Machine-learning estimates, not calculations

formula & space group & case & method & remark & result \\
\hline
sinoite (Si$_{2}$N$_{2}$O) & - & $\mathrm{Cl_{N}}$-$\mathrm{V_{Si}}$ associate & ML-HSE & shallow levels aren't counted & donor ionization energy (0/+) 4.31 eV \\
wurtzite BeO & P6$_{3}$mc & $\mathrm{Ga_{Be}}$-$\mathrm{S_{O}}$ associate & ML-predicted HSE & - & E$_{bind}$ (neutral defects, energy cost of separating the pair) 0.82 eV \\
zinc-blende GaAs & - & $\mathrm{Sc_{Ga}}$-$\mathrm{H_{i}}$ associate & ML-HSE & shallow levels aren't counted & (-/+) CTL above the VBM 0.87 eV \\
wurtzite GaN & P6$_{3}$mc & $\mathrm{C_{N}}$-$\mathrm{Ti_{Ga}}$ associate & ML-predicted HSE & - & E$_{bind}$ ($\mathrm{C_{N}}^{0}$ + $\mathrm{Ti_{Ga}}^{+}$ -> ($\mathrm{C_{N}}$-$\mathrm{Ti_{Ga}}$)$^{+}$, energy cost of separating the pair) 0.07 eV \\
HfSiO4 & I41/amd & P on Si's site next to S on O's site & estimated HSE & - & E$_{bind}$ (neutral defects, energy cost of separating the pair) 1.09 eV \\
α-quartz GeO$_{2}$ & P3$_{1}$21 & diffusion of interstitial Fe, charge state 0 & estimated r²SCAN & - & migration barrier 0.47 eV \\
3C-SiC & F-43m & Be on Si's site next to Cu on C's site & ML-HSE & - & E$_{bind}$ (Fermi energy at the conduction band edge, energy cost of separating the pair) -0.11 eV \\
monoclinic HfO2 & P21/c & Ta on Hf's site next to interstitial Cr & ML-predicted HSE & - & E$_{bind}$ ($\mathrm{Ta_{Hf}}^{+}$ + $\mathrm{Cr_{i}}^{+}$ -> ($\mathrm{Ta_{Hf}}$-$\mathrm{Cr_{i}}$)$^{2+}$, energy cost of separating the pair) -0.1 eV \\